Surrogate-model predictions.

At the ML-r2SCAN meta-GGA level, glassy Hf0.55Zr0.26La0.19O1.91 (remark: a learned potential made the glass) shows a static dielectric constant of 22.

At the ML-r2SCAN meta-GGA level, amorphous Ta66La18Nb16 oxide (remark: a learned potential made the glass) shows a static dielectric constant of 20.

At the ML-r2SCAN meta-GGA level, glassy hafnium silicon aluminum oxynitride (Si/(Hf+Si+Al) = 0.15, Al/(Hf+Si+Al) = 0.12, N/(N+O) = 0.2) (remark: a learned potential made the glass) shows a static dielectric constant of 17.

At the ML-r2SCAN meta-GGA level, glassy Hf0.55Si0.29Al0.16O1.92 (remark: a learned potential made the glass) shows a static dielectric constant of 12.

According to ML-r2SCAN meta-GGA, amorphous Si84Sr16 oxynitride with 52% N (remark: a learned potential made the glass) has a static dielectric constant of 8.

According to ML-r2SCAN meta-GGA, amorphous Si53Ga33As14 oxide (remark: a learned potential made the glass) has a static dielectric constant of 5.7.

According to ML-r2SCAN meta-GGA, glassy Zr0.62H0.38 (density 1.948 g/cm³) (remark: a learned potential made the glass) has a static dielectric constant of 16.

According to ML-r2SCAN meta-GGA, glassy Al0.37La0.27Si0.21Hf0.15O1.68 (remark: a learned potential made the glass) has a static dielectric constant of 13.

According to ML-r2SCAN meta-GGA, amorphous Ga70La17Al13 oxynitride with 17% N (remark: a learned potential made the glass) has a static dielectric constant of 14.

At the ML-r2SCAN meta-GGA level, glassy silicon aluminum calcium oxynitride (Al/(Si+Al+Ca) = 0.25, Ca/(Si+Al+Ca) = 0.15, N/(N+O) = 0.25) (remark: a learned potential made the glass) shows a static dielectric constant of 8.

At the ML-r2SCAN meta-GGA level, glassy Zr0.49Nb0.35La0.16O2.1 (remark: a learned potential made the glass) shows a static dielectric constant of 24.

At the ML-r2SCAN meta-GGA level, glassy Zn0.61Sn0.29In0.1Ox (remark: a learned potential made the glass) shows a static dielectric constant of 14.